Learned estimates of DFT results for possibly hypothetical materials.

Crystal  Symmetry  System  Method  Remark  Result
triclinic Cl3Cs4NO12  P-1, No. 2  -  ML-r²SCAN  -  pressure derivative of the band gap 8 meV/GPa
trigonal Al2H8Mg  P3121, No. 152  -  ML-r²SCAN  -  hole effective mass m_h* in the (001) plane 2.51 m₀
Mo2GaC(0001) on an InGaP2(112) [zincblende (110)] substrate  -  -  ML-r2SCAN+rVV10 with HSE06 band edges  this method failed a lab check  p-type SBH 1.14 eV
tetragonal P2Pd5Sr2  P4/mmm, No. 123  -  ML-r²SCAN  -  imaginary part of the interband dielectric function at 3 eV 9.1
tetragonal AgAs3Ba2Pt4  P-4m2, No. 115  -  ML-r²SCAN  -  opaque-surface solar absorptance α_sol 49.8 %
monoclinic In2Mn3Nb3O14  C2/m, No. 12  -  ML-r2SCAN+U  -  speed of sound (longitudinal) 6.48 km s⁻¹
monoclinic Ba4CdCu12Ga6GeP18  P21/m, No. 11  -  ML-r²SCAN  -  density of states at the Fermi energy 0.175 per eV per atom
Ti2V3Cd3Co2C6O24  P21  -  ML-r2SCAN+U  -  constant-volume specific heat capacity at 298 K 0.557 J g⁻¹ K⁻¹
orthorhombic Ir10NiSc6Ta9  Pmmm, No. 47  -  ML-r²SCAN  -  spectral extent of optical hyperbolicity 0.000 eV
Tc4CoIr3  Amm2  -  ML-r²SCAN  -  luminous transmittance T_lum for a 10 nm thin film 8.29 %
rhombohedral C12GaGeLaNa2  R-3m, No. 166  -  ML-r²SCAN  -  imaginary part of the interband dielectric function at 0.75 eV 7.4
triclinic Ca2S12SrY6  P-1, No. 2  at 300 K  ML-r2SCAN+rVV10  -  four-phonon share of heat-carrying phonon scattering in per cent 6.4
monoclinic magnesium chromate(VI) (MgCrO4)  P21/m, No. 11  -  ML-r2SCAN+U shifted to the HSE06 gap  -  predicted excess of the optical onset over the energy gap 0.119 eV
PbGd2O4  Cmcm  -  ML-PBEsol  -  predicted direct band gap 2.08 eV
orthorhombic ordered ScGa0.5Al0.5  Pmma, No. 51  -  ML-r²SCAN  -  imaginary part of the interband dielectric function at 1.5 eV 37.1
cubic MgPtScZr  F-43m, No. 216  -  ML-r²SCAN  -  reflectance at 633 nm 50.8 %
Be2AsN3  Cmc21  -  ML-rev-vdW-DF2  -  volume per atom 8.66 Å³ per atom
Mg4MnS5  I-4  -  ML-r2SCAN+rVV10  -  vibrational free energy F_vib at T = 50 K 44.4 meV per atom
monoclinic BaBiSn  Cm, No. 8  -  ML-r2SCAN+rVV10  -  energy of the lowest plasmon mode 10.7 eV
trigonal N2Sc4Zr  P-31m, No. 162  -  ML-r²SCAN  -  root mean square (RMS) electron velocity on the Fermi surface 2.62 ×10⁵ m/s
triclinic C12H24MnCl6Ti4O2  P-1, No. 2  -  ML-r2SCAN+rVV10  -  density of states effective mass for electrons 14.8 m₀
hexagonal AuB2Sn4Ti9  P-6m2, No. 187  -  ML-r²SCAN  -  spectral extent of optical hyperbolicity 0.000 eV
cubic NpO3Rb  Pm-3m, No. 221  -  ML-r2SCAN+U and HSE06  -  n 2.07
monoclinic CrF4K  C2/c, No. 15  -  ML-r2SCAN+U  -  electron effective mass along c 1.26 m₀
rhombohedral HgMgSSe  R3m, No. 160  -  ML-r2SCAN+rVV10  -  pressure derivative of the band gap 36 meV/GPa
strontium sulfide (100)/Y6WO12(11-20) stack  -  -  ML-r2SCAN+rVV10 with HSE06 band edges  -  barrier height for electrons going from Y6WO12 to SrS 0.18 eV
orthorhombic Al8Ga3Sr3  Immm, No. 71  -  ML-r²SCAN  -  opaque-surface solar absorptance α_sol 33.4 %
orthorhombic BeS2Zn  Pmn21, No. 31  point defect Bi_i  ML-r2SCAN, against HSE06's band edges  -  depth of the deepest CTL from the closest band edge 1.49 eV
trigonal BaCdMgP2  P3m1, No. 156  -  ML-r²SCAN  -  theoretical density 4.36 g cm⁻³
Fm-3m Rh(100) on P42/mnm SnO2(100)  -  -  ML-r2SCAN+rVV10  -  shortest film–substrate distance 1.99 angstrom
Mg3Sb2  P-3m1  interstitial H, in the growth that favours it most  ML-r2SCAN+rVV10 with HSE06 band edges  further charges may be stable  E_f(q = +1, E_F = E_VBM) 1.49 eV
tetragonal BeLiSb  P4/nmm, No. 129  -  ML-HSE06  -  optical anisotropy Δn 0.243